Machine-learning estimates, not calculations

zinc-blende GaAs, Al substituting for Ga and a single Mo atom replacing Ga side by side | estimated HSE06 | binding energy of the neutral pair 0.04 eV
monoclinic ZrO2 in P21/c, S on O's site next to Ti on Zr's site | estimated HSE06 (remark: shallow levels aren't counted) | (0/-1) level measured from the valence band maximum 3.76 eV
rutile TiO2, Co interstitial next to the vanadium interstitial | ML-estimated HSE06 hybrid DFT (remark: shallow levels aren't counted) | ε(3+/2+) − Ev 2.48 eV
MgO in Fm-3m, F replacing an O atom next to a Ni interstitial | estimated HSE06 | binding energy of the pair in charge state +3 -0.95 eV
crystalline InGaZnO4, with Ga and Zn ordered in rows, complex of gallium at a zinc site and oxygen on the indium site | ML-HSE06 (remark: shallow levels aren't counted) | +1/0 level relative to the VBM 1.86 eV
β-Si3N4 in P63/m, complex of beryllium on the silicon site and carbon substituting for silicon | surrogate HSE06 (remark: shallow levels aren't counted) | +1/0 charge-state transition energy above the VBM 0.35 eV
α-Al2O3, interstitial K atom and Mg substituting for Al side by side | estimated HSE06 | binding energy (attraction positive) for Mg_Al(+1) + K_i(+1) → Mg_Al–K_i(+2) 0.23 eV
alpha-quartz SiO₂, defect pair of P on the O site and a vanadium interstitial | estimated HSE06 (remark: shallow levels aren't counted) | E(2+/+) - E_VBM 2.11 eV
bixbyite In2O3, nearest-neighbour pair of the Hf-on-In substitution and a single Na atom replacing In | ML-HSE06 | binding energy (positive if they attract) (Hf_In(+1) + Na_In(0) → Hf_In–Na_In(+1)) 0.3 eV
AlN, Sb substituting Al and migrating via a Al vacancy in the -1 charge state, wurtzite | ML-predicted r2SCAN | activation energy for migration 2.94 eV
Ga2O3 in C2/m, interstitially diffusing Ta in charge state +4, β-phase | estimated r2SCAN | migration barrier 1.49 eV
polar orthorhombic HfO2, Se on O's site next to Ti on Hf's site | ML-HSE06 (remark: shallow levels aren't counted) | ε(0/-1) − E_V 3.87 eV
wurtzite ZnO in P63mc, C on Zn's site next to K on Zn's site | estimated HSE06 | neutral binding energy 3.7 eV
NiSi2 in Fm-3m, N on the Si site paired with a Si vacancy, fluorite-type | surrogate r2SCAN | migration barrier 1.7 eV
2H-MoS2 in P63/mmc, Mo on S's site next to Zr on Mo's site | ML-predicted HSE06 | equilibrium binding energy at the conduction band's bottom 0.12 eV
cubic diamond (C), defect pair of a substitutional Ag impurity and a vanadium interstitial defect | estimated DFT-HSE06 (remark: shallow levels aren't counted) | (2-/-) CTL above the VBM 4.17 eV
c-Si, Ag on Si's site next to interstitial F | surrogate HSE06 | binding energy evaluated at mid-gap 0.89 eV
hexagonal La2O3, V_La defect as a nearest neighbour of one Cu atom in place of a host La atom | ML-predicted HSE06 (remark: shallow levels aren't counted) | -1/-3 thermodynamic level (from VBM) 1.68 eV
2H-WS2 in P63/mmc, S on the W sublattice paired with a single Cu interstitial at nearest-neighbour distance | ML-HSE06 | E_B (neutral) 1.34 eV
germanium, Ga_Ge substitution next to Te on the Ge site | ML-HSE06 | binding energy (positive if they attract) (Ga_Ge(-1) + Te_Ge(+2) → Ga_Ge–Te_Ge(+1)) 0.83 eV
SiC in F-43m, Y migration by the vacancy mechanism, 3C, on Si's site, paired with a vacancy of Si, charge 0 | estimated r2SCAN | migration energy 4.97 eV
SiGe, ordered as zinc blende (the real alloy is random), cadmium at a germanium site beside substitutional carbon on the silicon sublattice | estimated HSE06 (remark: shallow levels aren't counted) | location of ε(-1/-2) above the valence band edge 0.54 eV
quartz-type GeO2, C_O-Li_i complex | ML-estimated HSE06 | binding energy evaluated at the host's own trapped hole's level -1.23 eV
cubic Y2O3, single O vacancy immediately neighbouring the Be_i defect | ML-HSE06 | binding energy (positive if they attract) (v_O(0) + Be_i(+2) → v_O–Be_i(+2)) 1.01 eV
zinc-blende GaSb in F-43m, first-neighbour pair formed by a single Sc atom replacing Ga and one As atom in place of a host Ga atom | estimated HSE06 | binding energy, neutral complex from neutral partners 0.14 eV
CuAu-I ordered InGaAs2 in P-4m2, Ge on Ga's site next to Mg on Ga's site, an ordered alloy | surrogate HSE06 | binding energy (positive if they attract) (Ge_Ga(+1) + Mg_Ga(-1) → Ge_Ga–Mg_Ga(0)) 0.26 eV
GaP in F-43m, Si substituting Ga and migrating via a Ga vacancy [-2], zinc-blende | ML-r2SCAN | diffusion barrier 2.55 eV
wurtzite GaN, Te in place of one N atom beside Fe replacing a Ga atom | ML-predicted HSE06 (remark: shallow levels aren't counted) | ε(+2/+1) referenced to the valence band edge 0.73 eV
zinc-blende AlAs, Sc on the Al sublattice and one Na atom in place of a host Al atom on neighbouring sites | ML-predicted HSE06 | binding energy (positive if they attract) (between neutral defects) 0.08 eV
tetragonal SrTiO3, nearest-neighbor pair of In replacing a Ti atom and Be in place of one Ti atom | estimated HSE06 | binding energy (positive if they attract) (Fermi level at mid-gap) -0.1 eV
2H-WSe2 in P63/mmc, Sc on the W sublattice and Ta at a site normally held by W on neighbouring sites | estimated HSE06 (remark: shallow levels aren't counted) | +1/0 level relative to the VBM 0 eV
hafnon, HfSiO4, nearest-neighbor pair of a vacancy on the silicon site and tungsten on the silicon site | surrogate HSE06 (remark: shallow levels aren't counted) | location of ε(+1/-2) above the valence band edge 2.44 eV